Surrogate-model predictions

Nb$_{3}$Sn(110) [Pm-3n] grown on MgTe$_{2}$O$_{5}$(001) [Pbcn] by estimated r2SCAN+rVV10 (remark: this method failed a lab check: work of separation) → work of interfacial separation 4.8 J m⁻²
Li(110) deposited on MoO$_{2}$(100) (tugarinovite type) by estimated r2SCAN+rVV10 (remark: this method has passed no lab check, and failed one on pairs that react) → work of separation (WoS) 2.4 J m⁻²
P6/mmm NbB2(11-20) on I4/mcm Pt3Ge(101) by estimated r2SCAN+rVV10 → work of interfacial separation 3.9 J m⁻²
AlP(111)A [F-43m] grown on Ag$_{2}$BaS$_{2}$(0001) [P-3m1] by estimated r2SCAN+rVV10 → work of interfacial separation 1 J m⁻²
CuSbS$_{2}$(001) [Pnma] grown on ZnGa$_{2}$Te$_{4}$(100) [I-4] by estimated r2SCAN+rVV10 → work of interfacial separation 0.3 J m⁻²
RhTe(10-10) [P6$_{3}$/mmc] grown on Nb$_{2}$O$_{5}$(100) [C2/c] by estimated r2SCAN+rVV10 (remark: this method failed a lab check: work of separation) → work of interfacial separation 0.3 J m⁻²
Fm-3m BaF2(111) on Fm-3m CdF2(110) by estimated r2SCAN+rVV10 → work of interfacial separation 0.9 J m⁻²
K$_{2}$SO$_{4}$(100) [Pnma] grown on MoS$_{2}$(0001) [R3m] by estimated r2SCAN+rVV10 → work of interfacial separation 0.2 J m⁻²
Ta2Se(001) grown on BaSnF6(10-10) by estimated r2SCAN+rVV10 (remark: this method failed a lab check: work of separation) → work of interfacial separation 0.3 J m⁻²
Cr$_{2}$AlC(10-10) [P6$_{3}$/mmc] grown on Co(110) [Fm-3m] by estimated r2SCAN+rVV10 → work of interfacial separation 2.7 J m⁻²
YSi(001) [Cmcm] grown on LaMg$_{3}$(100) [Fm-3m] by estimated r2SCAN+rVV10 → work of interfacial separation 1.9 J m⁻²
YGe$_{3}$(010) [Cmcm] grown on MoN(10-10) [P6$_{3}$mc] by estimated r2SCAN+rVV10 → work of interfacial separation 2.6 J m⁻²
Nb$_{3}$S$_{4}$(10-10) [P6$_{3}$/m] grown on KBr(100) [Fm-3m] by estimated r2SCAN+rVV10 (remark: this method failed a lab check: work of separation) → work of interfacial separation 0.8 J m⁻²
P6/mmm HfB2(10-11) on P63/mmc Pr(0001) by estimated r2SCAN+rVV10 → work of interfacial separation 2.8 J m⁻²
Ca$_{3}$SnO(110) [Pm-3m] grown on AlInAs$_{2}$(112) [P-4m2] [zincblende (110)] by estimated r2SCAN+rVV10 → work of interfacial separation 1 J m⁻²
CdS(10-10) [P6$_{3}$mc] grown on CaBr$_{2}$(010) [Pnnm] by estimated r2SCAN+rVV10 → work of interfacial separation 0.6 J m⁻²